Estimates from a network trained on simulations for materials that may not exist (not calculations).

## tetragonal TmOI (001) covered by body-centered tetragonal In (101)
ML-r²SCAN+rVV10 results
remark: this method failed a lab check
separation work: 0.26 J/m^2

## defect chalcopyrite ZnAl2Se4 (100) covered by bcc Na (111)
ML-r²SCAN+rVV10 results
remark: this method failed a lab check
separation work: 1.01 J/m^2